Within ML-r²SCAN+rVV10, rhombohedral InSe(0001) deposited on half-Heusler LiAlGe(110), fit 2 (remark: this method failed a lab check) is found to have a work of separation (WoS) of 0.29 J m-2.

Within ML-r²SCAN+rVV10, P4/nbm BaAl2Te4(100) on R-3m TlSbTe2(10-14) (remark: this method failed a lab check) is found to have a work of separation (WoS) of 0.30 J m-2.

Within ML-r²SCAN+rVV10, rhombohedral Sb(0001) deposited on CsCl-type ErMg(110), fit 3 (remark: this method failed a lab check) is found to have a work of separation (WoS) of 1.58 J m-2.

Within ML-r²SCAN+rVV10, half-Heusler ZrCoBi(110) deposited on pyrochlore-type La₂Zr₂O₇(110) (remark: this method failed a lab check) is found to have a work of separation (WoS) of 0.98 J m-2.